Assume the ML-estimated c-axis length of rhombohedral CaHfAs<sub>2</sub> (R-3m) is 23.33 angstroms.